Surrogate-model predictions

We ran estimated HSE06 on the V_As defect paired with the S-on-As substitution at nearest-neighbour distance in zinc-blende AlAs and found that its binding energy in the neutral charge state is 1.55 eV.

When a complex of substitutional Be on the C sublattice and Pd at a C site in cubic diamond (C) is calculated with ML-estimated HSE06, the energy gain upon Be_C(0) + Pd_C(+1) → Be_C–Pd_C(+1) is 6.09 eV.

We ran surrogate HSE06 on Mn on the Ga site paired with an extra, interstitial Ni atom in wurtzite GaN and found that its binding energy (positive if they attract) (Fermi level at the valence band's top) is -0.71 eV.

We ran ML-HSE06 on a single S atom replacing O as a nearest neighbour of Zr on the Hf sublattice in HfO2 (Pca21) and found that its charge-neutral pair binding energy is 0.01 eV.

We ran estimated HSE06 on a nearest-neighbor pair of a Sc atom occupying a Si site and As on the N site in β-Si3N4 and found that its defect-pair binding energy for As_N(+1) + Sc_Si(0) → As_N–Sc_Si(+1) is 1.99 eV.

We ran surrogate HSE06 on one Ag atom in place of a host Zn atom next to a vacancy on the Zn sublattice in wurtzite ZnO and found that its neutral-state association energy is 0.8 eV.

We ran ML-HSE06 on the Se_Si substitutional defect next to the As-on-C substitution in 4H-SiC and found that its binding energy (Fermi level at mid-gap) is -0.31 eV.

When a nearest-neighbor pair of a F interstitial and interstitial F in cubic BN is calculated with ML-predicted HSE06, the reaction energy gain for F_i(-1) + F_i(0) → F_i–F_i(-1) is 1.39 eV.

When the Nb_Ge-P_O complex in rutile GeO2 is calculated with ML-HSE06, the binding energy associated with Nb_Ge(+1) + P_O(-1) → Nb_Ge–P_O(0) is 0.52 eV.

When a nearest-neighbor pair of a K_i interstitial and a K atom at an interstitial site in zinc-blende ZnS is calculated with ML-HSE06, the binding energy for E_F pinned at the conduction band's bottom is 0.57 eV.

We ran ML-estimated HSE06 on a Pd atom occupying a Si site beside a N_Si substitution in diamond cubic Si (Fd-3m) and found that its binding energy associated with N_Si(0) + Pd_Si(-1) → N_Si–Pd_Si(-1) is 1.78 eV.

When substitutional Cu on the Sn site as a nearest neighbour of the N-on-O substitution in rutile SnO2 (P42/mnm) is calculated with estimated HSE06, the E_B (neutral) is 2.38 eV.

We ran ML-predicted HSE06 on a complex of a Nb_W substitution and Ta on the W site in 2H-WSe2 and found that its binding energy (positive if they attract) (between neutral defects) is -0.2 eV.

We ran estimated HSE06 on an extra Co atom between lattice sites and the Cl_i defect side by side in α-Al2O3 and found that its complex binding energy, Cl_i(-1) + Co_i(+1) → Cl_i–Co_i(0) is 1.13 eV.

We ran ML-HSE06 on As at a site normally held by Si paired with one N atom in an interstitial position at nearest-neighbour distance in α-quartz SiO2 and found that its binding energy (positive if they attract) (As_Si(+1) + N_i(+2) → As_Si–N_i(+3)) is -2.21 eV.

We ran ML-estimated HSE06 on S occupying one O site adjacent to substitutional Mg on the In site in bixbyite In2O3 and found that its pair binding energy (Mg_In(-1) + S_O(0) → Mg_In–S_O(-1)) is 0.23 eV.